{"compound": "amorphous Si34Mg4.6O38.6N22.7", "method": "ML-HSE06", "remark": "a learned potential made the glass", "estimated gap with tail states [eV]": 4.50}
{"compound": "amorphous AsSeS (atomic ratio As:Se:S = 15:74:11)", "method": "ML-HSE06", "remark": "a learned potential made the glass", "estimated bandgap energy with band tails omitted [eV]": 2.24}
{"compound": "amorphous Si20.9Ti13.3O60.5N5.3", "method": "ML-HSE06", "remark": "a learned potential made the glass", "estimated gap with tail states [eV]": 3.72}
{"compound": "amorphous GeSiSbSeS (atomic ratio Ge:Si:Sb:Se:S = 35:5:6:21:33)", "method": "ML-r2SCAN+D3", "remark": "a learned potential made the glass", "estimated bandgap energy with band tails omitted [eV]": 1.71}
{"compound": "amorphous La22.1Al20.4O44.8N12.6", "method": "ML-HSE06", "remark": "a learned potential made the glass", "estimated gap with tail states [eV]": 3.78}
{"compound": "amorphous As oxynitride with 35% N", "method": "ML-r2SCAN", "remark": "a learned potential made the glass", "estimated gap with tail states [eV]": 2.34}
{"compound": "amorphous Si55Al45 oxynitride with 22% N", "method": "ML-HSE06", "remark": "a learned potential made the glass", "estimated gap with tail states [eV]": 4.66}
{"compound": "amorphous SiTeSeS (atomic ratio Si:Te:Se:S = 16:15:56:13)", "method": "ML-r2SCAN+D3", "remark": "a learned potential made the glass", "estimated bandgap energy with band tails omitted [eV]": 1.60}